Estimated by a model fitted to DFT

- I41/amd Sn(100) on I-42d CdGeAs2(101): surrogate r2SCAN+rVV10 (remark: this method failed a lab check: work of separation) work of separation 0.5 J/m²
- hexagonal WS$_{2}$(0001) with a monoclinic Pt$_{3}$Si(10-1) overlayer: surrogate r2SCAN+rVV10 (remark: this method failed a lab check: work of separation) work of separation 0.59 J/m²
- P4/mmm TiAlN2(110) [rock salt (100)] on R-3 Ba2BiSbO6(10-14): surrogate r2SCAN+rVV10 (remark: this method failed a lab check: work of separation) work of separation 1.79 J/m²
- cubic NaBr(100) with a cubic Cs(100) overlayer: surrogate r2SCAN+rVV10 (remark: this method failed a lab check: work of separation) work of separation 0.25 J/m²
- orthorhombic Ir$_{2}$Si(010) with a hexagonal ZrB$_{2}$(10-11) overlayer: surrogate r2SCAN+rVV10 work of separation 4.23 J/m²
- orthorhombic YF$_{3}$(010) with an orthorhombic LaAsTe(101) overlayer: surrogate r2SCAN+rVV10 work of separation 0.43 J/m²
- Im-3m K(110) on R-3c Ga2O3(01-12): surrogate r2SCAN+rVV10 (remark: this method failed a lab check: work of separation) work of separation 0.94 J/m²
- Fm-3m Ir(111) on P212121 Ag2GeO3(001): surrogate r2SCAN+rVV10 (remark: this method failed a lab check: work of separation) work of separation 2.34 J/m²
- cubic FeS$_{2}$(100) with a cubic HoTl(100) overlayer: surrogate r2SCAN+rVV10 (remark: this method failed a lab check: work of separation) work of separation 3.54 J/m²
- Ga(010) on top of Co2Si-type Ni$_{2}$Si(100): surrogate r2SCAN+rVV10 (remark: this method has passed no lab check, and failed one on pairs that react) work of separation 2.71 J/m²
- Y(0001) on top of fluorite-type NiSi$_{2}$(110): surrogate r2SCAN+rVV10 (remark: this method has passed no lab check, and failed one on pairs that react) work of separation 3.23 J/m²
- Li(110) on top of scheelite-type CaMoO$_{4}$(112): surrogate r2SCAN+rVV10 (remark: this method failed a lab check: a work of adhesion's change between two substrates) work of separation 1.31 J/m²